Estimates, from a fitted model

The room-temperature ML-estimated room-temperature thermal conductivity in Sr6Tm2Si4O17 is 5.1 W/(m K).
Near room temperature, the ML-estimated bulk modulus of H6Zn2Os is 92 GPa.
The reference value for the ML-estimated total thermal conductivity of ErSbS2 (#166) is 20.7 W/(m K).
-- ML-estimated band gap of NaCrTe0.6Se1.4 is 0.22 electronvolts
Panel (b): Rb2VAgTe4, room-temperature ML-estimated bandgap 0.59 electronvolts.
Mn0.8Zn0.2GeN2 shows an ML-estimated band gap of around 2.80 eV.
The standard ML-estimated ΔH_f of Gd2NbO2 is -2.4 eV/atom.
Answer: the room-temperature ML-estimated band gap of Cu2Fe3RhO8 is 0.8 eV.
This thesis concerns As1.98P0.02Te3, which has an ML-estimated band gap of 1.30 eV.
So the ML-estimated hardness of HfCaP is 4.42 gigapascals.
fwiw the ML-estimated volume per atom of Yb2CaN8O16 is 14.57 Å³
Among its properties, BaCsYbSi3O9 has an ML-estimated volume per atom of 15.8 Å³.